# Machine-learning estimates for known or invented materials (not simulated directly)

ML-r2SCAN+rVV10 run on Sr4GePb3Se12 (I4122) finished: effective mass of electrons = 0.35 m0
ML-r²SCAN run on BiPtRhIrO6 (Cccm) finished: predicted bandgap = 0.00 eV
ML-HSE06 run on Na3Pr2Zn2RhI4 (P63mc) (remark: 4f levels left out) finished: predicted bandgap = 0.41 eV
ML-r²SCAN run on Nb2NiCu (P4/mmm), (100) surface finished: surface energy per unit area = 2.39 J m-2
ML-r2SCAN and HSE06 run on ScCrS3 (R-3) finished: static dielectric constant = 16.3
an ML model of a learned potential run on amorphous silicon lanthanum aluminum oxynitride (La/(Si+La+Al) = 0.36, Al/(Si+La+Al) = 0.13, N/(N+O) = 0.16) finished: mass density = 4.18 g/cm^3
ML-r²SCAN run on a-In0.94Al0.06O1.5 (remark: a learned potential made the glass) finished: low-frequency dielectric constant = 15.7
ML-r2SCAN+rVV10 run on Sc3Ir2 (C2/m) finished: bulk modulus B_0 = 123 GPa
ML-r2SCAN+rVV10 with HSE06 band edges run on hexagonal Sr(0001)/cubic AlSb(111)A, coincidence cell 2 (remark: this method failed a lab check) finished: Schottky barrier height for electrons = 0.69 eV
ML-HSE06 + spin-orbit coupling run on InxAl1−xAs (x = 0.6875)–ZnS1−xTex (x = 0.4375) heterointerface on a (110) InP substrate (remark: this method failed a lab check) finished: CBO (ZnS0.5625Te0.4375 relative to In0.6875Al0.3125As) = 0.36 eV
ML-r²SCAN run on Mo0.89Fe0.11 metallic glass (remark: a learned potential made the glass; the modulus is about 15% above a fully relaxed glass's) finished: Young's modulus of elasticity = 163 GPa
ML-r2SCAN+rVV10 run on cubic Ca(111) on cubic GaAs(111)B (remark: this method failed a lab check) finished: interface separation energy = 2.44 J m-2